Properties predicted by machine learning.

InO (space group P4₂/mmc) | ML-r2SCAN+U | estimated energy band gap: 0.86 eV
Ba₄PtAg₃ (space group Pm) | ML-r²SCAN | rigidity modulus: 12.2 GPa